Neural-network predictions for possibly hypothetical materials:

[ML-r²SCAN] V-Pt-Pb compound V6PtPb (Pm-3): log moment slope with log volume = 4.58
[ML-r²SCAN] AuGe2As4 (I-42m): resistivity times mean free path along best axis = 19.3 ×10⁻¹⁶ Ω m²
[ML-r²SCAN] iridium silicide Ir5Si (P-62m): bulk over shear modulus = 3.01
[ML-r²SCAN+rVV10] cesium sodium chloride Cs5NaCl6 (C2/m): distance to the next valence band = 0.000 eV
[ML-r²SCAN+rVV10 shifted to the HSE06 gap] C13H17FeO2Se (P-1): refractive index at long wavelengths = 1.79
[ML-r²SCAN] Al-Rh compound Al5Rh3 (P4/mmm): magnetic moment = 0.000 μB/atom
[ML-r²SCAN+rVV10] Y2OBr2 (C2/m): hole density of states mass = 6.4 m_e
[ML-r²SCAN+rVV10] zirconium tin selenide ZrSn2Se6 (P4/mbm): reflectance (633 nm) = 33.6 %
[ML-r²SCAN shifted to the HSE06 gap] sodium lithium scandium fluoride Na2LiScF6 (R3): birefringence at long wavelengths = 0.0038
[ML-r²SCAN] Ca-Pd-In compound Ca6Pd5In (Immm): interband ε2 (0.75 eV) = 48.2
[ML-r²SCAN+U] cesium magnesium iron fluoride Cs2MgFeF6 (Fm-3m): vibrational free energy (100 K) = 36.3 meV/atom
[ML-r²SCAN shifted to the HSE06 gap with spin–orbit coupling] cesium magnesium zinc fluoride Cs3MgZn2F9 (P-3m1): refractive index at long wavelengths = 1.555
[ML-r²SCAN] Ca5Ni17Pd8 (Amm2): lowest plasma frequency = 2.81 eV
[ML-r²SCAN] Mn-Co compound MnCo4 (Im-3): lead of parallel spins over the best other order = 136 meV per magnetic atom
[ML-r²SCAN] chromium tin selenide Cr4SnSe8 (R-3m): magnetic moment = 0.846 μB/atom
[ML-r²SCAN] Mg2TiGeN (P4/mmm): colour CIELAB (L*) = 71.8